Surrogate-model predictions

Within estimated HSE06, Ti occupying one B site directly beside B on the N sublattice in bulk hexagonal BN is found to have a binding energy (positive if they attract) (B_N(0) + Ti_B(0) → B_N–Ti_B(0)) of 1.75 eV.